Neural-network predictions (not first-principles results)

We ran ML-r²SCAN+U on the (01-11) surface of NaK2GdV2O8 [P-3m1] and found that its E_vac − E_VBM is 5.65 eV.

When the BaO2 (001)/CuAlS2 (110) interface is calculated with ML-r²SCAN+rVV10 (remark: this method failed a lab check), the work of separation (WoS) is 0.65 J m-2.

When the (011) face of HfMoRe2N6 [#20] is calculated with ML-r²SCAN, the E_vac − E_VBM is 4.66 eV.

We ran ML-r²SCAN+rVV10 on amorphous (Sn0.67Ge0.33)O2 (remark: a learned potential made the glass) and found that its mass density is 5.82 g/cc.

We ran ML-r²SCAN+rVV10 on a film of Hf (0001) on MgWO4 (010) (remark: this method failed a lab check) and found that its interfacial cleavage energy is 2.06 J m-2.

When the (10-14) surface of Ta36SbSi17C18 [P-6m2] is calculated with ML-GGA-PBEsol, the E_surf is 2.51 J m-2.

When a neutral oxygen vacancy in CuBe4O5 [#74] (O-rich) is calculated with ML-r²SCAN+U, the energy of formation is 4.46 eV.

We ran ML-r²SCAN+rVV10 on the Pt (111)/single-layer ZrS3 contact and found that its energy per unit area to separate the interface into unrelaxed slabs is 1.41 J m-2.

When Fe5Co3 [#229] is calculated with ML-r²SCAN, quasi-harmonic to first order, the r2SCAN-calculated average linear thermal expansivity at T = 300 K is 8.7 ppm/°C.

We ran ML-r²SCAN with HSE06 band edges on Al on Zr's site in Zr2WO4(PO4)2 [Pbcn] (in the growth that favours it most) (remark: further charges may be stable) and found that its defect formation energy at mid-gap is 1.13 eV.

We ran ML-r²SCAN with HSE06 band edges on NbRh on a diamond (100) substrate (remark: this method failed a lab check) and found that its electron Schottky barrier is 4.08 eV.

We ran ML-r²SCAN with HSE06 band edges on barium-site lanthanum in Ba2ScTaO6 [#225] (in the growth regime where the defect forms most readily) (remark: further charges may be stable) and found that its defect formation energy at mid-gap is -1.42 eV.

When amorphous Ga-La-B-Sn-O (cation ratio Ga:La:B:Sn = 61:24:11:4) is calculated with ML-r²SCAN+rVV10 (remark: a learned potential made the glass), the mass density is 5.32 g/cc.

We ran ML-r²SCAN on RbMnZr2O8 [P-3] and found that its hole eff. mass is 4.4 m₀.

We ran ML-r²SCAN on CaTaTl [P2] and found that its K0 is 60 GPa.

When Ni4O7 [#2] is calculated with ML-r²SCAN, with HSE06's ε∞, the low-frequency dielectric constant is 12.5.

We ran ML-r²SCAN on RhGaSb [F-43m] and found that its K0 is 124 GPa.

We ran ML-HSE on amorphous Si74Sc23Al3 oxide (remark: a learned potential made the glass) and found that its predicted electronic gap counting tail states is 5.71 eV.

We ran ML-r²SCAN+rVV10 on I4/mmm Sr2TiO4(001) on P-3m1 SrHg2Sb2(0001) (remark: this method failed a lab check) and found that its work of separation (WoS) is 0.55 J m-2.

We ran ML-r²SCAN with HSE06 band edges on oxygen-site fluorine in Y3RuO7 [#20] (in the growth regime where the defect forms most readily) (remark: further charges may be stable) and found that its defect formation energy at mid-gap is -0.20 eV.

We ran ML-r²SCAN on Ba3Rh7Au2 [#166] and found that its K0 is 112 GPa.

We ran ML-r²SCAN+rVV10 on amorphous B22.6Si15O59.3N3.1 (remark: a learned potential made the glass) and found that its formation energy relative to the pure elements is -2.61 eV/atom.

We ran an ML model of a dielectric-dependent hybrid+SOC on PbTiO3/Sr0.5Pb0.5Zr0.5Ge0.5O3 on SrTiO3(001) (remark: this method failed a lab check) and found that its conduction band discontinuity ΔEc (positive if higher in Sr0.5Pb0.5Zr0.5Ge0.5O3) is 1.64 eV.

We ran ML-r²SCAN on LaSi on AlGaN2(000-1) and found that its γ_int is 0.54 J m-2.

When the (231) face of MoOsSi [#46] is calculated with ML-RPBE, the RPBE ΔE_ads(*Cl) is -1.43 eV.

When the interface of LaInO3 with LaGa0.25Y0.75O3 on SrSnO3(001) is calculated with an ML model of a dielectric-dependent hybrid+SOC (remark: this method failed a lab check), the valence band discontinuity ΔEv (positive if higher in LaInO3) is 0.22 eV.

We ran ML-r²SCAN+rVV10 on Fm-3m ThO2(110) on C2/c YNbO4(010) (remark: this method failed a lab check) and found that its work of separation (WoS) is 1.18 J m-2.

We ran ML-r²SCAN+rVV10 on Ba2BiCl [#166] and found that its ΔHf is -1.84 eV/atom.

When SmCd2O5 [#55] is calculated with ML-r²SCAN+U, the ΔHf is -1.75 eV/atom.

When La12Co3Ru2Au [#12] is calculated with ML-r²SCAN, the K0 is 33.2 GPa.

We ran an ML model of the study of adsorption in HSE06+D4 (starting from r²SCAN's structures) on the (110) face of As3Al5O12 [#230] and found that its Cl adsorption energy (HSE06+D4) is -0.74 eV.

We ran ML-r²SCAN+rVV10 with HSE06 band edges on the Cd (10-10)/single-layer TiS3 contact (remark: this method failed a lab check) and found that its electron Schottky barrier is 0.17 eV.